Learned estimates of DFT results for materials that may not exist

1. Ba₂ScAl₂Sb₄ in C2/m: ML-r2SCAN+rVV10 plasma frequency 2.5 eV
2. CrInP2 in Pmc21: ML-r²SCAN plasma frequency 2.2 eV
3. Sr₂SiGa₃ in Imm2: ML-r²SCAN plasma frequency 3.2 eV
4. Ba2MgRh7 in P-4m2: ML-r²SCAN plasma frequency 3.3 eV